Neural-network predictions for real and hypothetical materials (not simulated directly).

ML-r²SCAN+rVV10 run on amorphous Nb57B40Ge3 oxide (remark: a learned potential made the glass) finished: formation energy = -2.7 eV/atom
ML-r²SCAN with HSE06 band edges run on palladium tetrafluoride (PdF4) (Fdd2), O atom occupying a F lattice site (OF) (remark: further charges may be stable) finished: transition level above valence band (+1/0) = 0.5 eV